| Formula | Symmetry | Theory | Predicted band-gap energy [eV] |
|---|---|---|---|
| C15H8BrNS2 | P-1 | ML-GW (G₀W₀@r2SCAN) | 3.44 |
| Cs2Cu2HfTe4 | Pm-3m | ML-DD-r2SCANH with spin-orbit coupling | 2.24 |